crystal & functional & remark & Young's modulus [GPa] \\
\hline
a-Si$_{16.5}$La$_{10.6}$Al$_{9.5}$O$_{63.3}$ & ML-r²SCAN+rVV10 & a learned potential made the glass & 81 \\
IrNiSi metallic glass (atomic ratio Ir:Ni:Si = 49:35:16) & ML-r2SCAN & a learned potential made the glass; the modulus is about 15% above a fully relaxed glass's & 158 \\
amorphous Ti81P12Si7 & ML-r2SCAN & a learned potential made the glass; the modulus is about 15% above a fully relaxed glass's & 128 \\
a-Si$_{18.1}$Ta$_{13.1}$O$_{68.8}$ & ML-r²SCAN+rVV10 & a learned potential made the glass & 71 \\
amorphous Co78Hf14Sr8 oxide & ML-r²SCAN+rVV10 & a learned potential made the glass & 104 \\
a-Si$_{21.7}$B$_{10}$Ti$_{2.1}$Mg$_{1.8}$O$_{64.4}$ & ML-r²SCAN+rVV10 & a learned potential made the glass & 52 \\
a-Te$_{17.2}$Ti$_{10.7}$Lu$_{4.5}$Al$_{2.1}$O$_{65.6}$ & ML-r²SCAN+rVV10 & a learned potential made the glass & 65 \\
a-P$_{22.7}$Al$_{4.2}$Ti$_{3.3}$O$_{69.7}$ & ML-r²SCAN+rVV10 & a learned potential made the glass & 60 \\
CoFeGaB metallic glass (atomic ratio Co:Fe:Ga:B = 50:26:6:18) & ML-r2SCAN & a learned potential made the glass; the modulus is about 15% above a fully relaxed glass's & 167 \\
amorphous Zr69Na20Lu11 oxide & ML-r²SCAN+rVV10 & a learned potential made the glass & 114 \\
a-Hf–Si–B–O–N (17 at.% Hf, 14.8 at.% Si, 6.1 at.% B, 41 at.% O and 21.1 at.% N) & ML-r²SCAN+rVV10 & a learned potential made the glass & 126 \\
a-Si–Ta–Zr–O–N (14.3 at.% Si, 9.1 at.% Ta, 9.1 at.% Zr, 63.5 at.% O and 4.1 at.% N) & ML-r²SCAN+rVV10 & a learned potential made the glass & 87 \\
a-Hf$_{22.9}$Pb$_{13.3}$Bi$_{1.9}$O$_{61.9}$ & ML-r²SCAN+rVV10 & a learned potential made the glass & 75 \\
a-Al$_{26.8}$Pb$_{16.5}$O$_{56.7}$ & ML-r²SCAN+rVV10 & a learned potential made the glass & 63 \\
a-SbSeS (atomic ratio Sb:Se:S = 12:77:11) & ML-r²SCAN+rVV10 & a learned potential made the glass & 13 \\
CoSc metallic glass (atomic ratio Co:Sc = 79:21) & ML-r2SCAN & a learned potential made the glass; the modulus is about 15% above a fully relaxed glass's & 119 \\